Compound	Symmetry	Method	Result
Ca$_{3}$Ga$_{2}$As$_{4}$	C2/c	ML-r²SCANh	clamped-ion dielectric permittivity ε(∞) 9.2
Ag$_{2}$CaO$_{4}$	I4$_{1}$/amd	ML-r²SCANh	clamped-ion dielectric permittivity ε(∞) 5.14
Lu$_{2}$HfO$_{5}$	C2/c	ML-r2SCAN meta-GGA	ε$_{∞}$ (r2SCAN) 3.96
Ge2Te2S6	Pc	ML-HSE06 hybrid DFT	clamped-ion dielectric permittivity ε(∞) 6.63
Rb$_{3}$Y$_{3}$Se$_{5}$S	R3m	ML-HSE06 hybrid DFT	clamped-ion dielectric permittivity ε(∞) 4.76
Ca$_{3}$ScNbSn$_{2}$RuO$_{13}$	P$\bar{1}$	ML-r2SCAN meta-GGA	clamped-ion dielectric permittivity ε(∞) 4.97
Cs2NaTeS2	Cc	ML-HSE06 hybrid DFT	clamped-ion dielectric permittivity ε(∞) 3.81
RbPt$_{6}$(CN$_{2}$)$_{2}$F$_{21}$	Cm	ML-r²SCANh	clamped-ion dielectric permittivity ε(∞) 3.06
Tl$_{3}$FeSb$_{2}$Te$_{2}$Se$_{4}$	P2/m	ML-r2SCAN meta-GGA	clamped-ion dielectric permittivity ε(∞) 19.7
Pb3(PO4)2	R-3m	ML-r²SCANh	clamped-ion dielectric permittivity ε(∞) 4.06
GdZn$_{3}$P$_{3}$	P6$_{3}$/mmc	ML-HSE06 hybrid DFT	clamped-ion dielectric permittivity ε(∞) 11.2
Sr$_{3}$AgSn$_{9}$I$_{3}$O$_{20}$	P3	ML-r2SCAN meta-GGA	ε$_{∞}$ (r2SCAN) 3.97
La2CaO4	P21	ML-HSE06 hybrid DFT	clamped-ion dielectric permittivity ε(∞) 3.75
Ca$_{2}$SnO$_{4}$	P4$_{2}$/ncm	ML-HSE06 hybrid DFT	clamped-ion dielectric permittivity ε(∞) 3.38
Al$_{3}$Tl$_{6}$B$_{2}$Te$_{11}$	P2$_{1}$/c	ML-r2SCAN meta-GGA	clamped-ion dielectric permittivity ε(∞) 9.1
Zn$_{3}$Cu$_{2}$Si$_{3}$Ag$_{4}$Se$_{9}$Br$_{3}$	Cc	ML-HSE06 hybrid DFT	clamped-ion dielectric permittivity ε(∞) 5.98
CdPtF$_{6}$	Cmc2$_{1}$	ML-HSE06 hybrid DFT	clamped-ion dielectric permittivity ε(∞) 2.63
NiZnB$_{2}$O$_{5}$	C2	ML-r²SCANh	clamped-ion dielectric permittivity ε(∞) 3.25
LaP3O9·3H2O	P-6	ML-HSE06 hybrid DFT	clamped-ion dielectric permittivity ε(∞) 2.44
ZnSc$_{2}$Te$_{4}$ spinel	-	ML-HSE06 hybrid DFT	clamped-ion dielectric permittivity ε(∞) 9.2
ZnMoO4	C2/m	ML-HSE06 hybrid DFT	clamped-ion dielectric permittivity ε(∞) 3.54
LiHSeS$_{4}$	P2$_{1}$/c	ML-HSE06 hybrid DFT	clamped-ion dielectric permittivity ε(∞) 4.50
La$_{4}$O$_{4}$Te$_{2}$S	Amm2	ML-r2SCAN meta-GGA	clamped-ion dielectric permittivity ε(∞) 7.67
ordered Rb$_{0.5}$Li$_{0.5}$BiMo$_{2}$O$_{8}$	C2/c	ML-HSE06 hybrid DFT	clamped-ion dielectric permittivity ε(∞) 4.27